Values estimated by a neural network.

Within ML-r2SCAN+rVV10 with HSE06 band edges, the Fdd2 TiP2S6(110)/F-43m GaP(110) heterointerface is found to have a valence band offset of TiP2S6 with respect to GaP of -1.25 eV.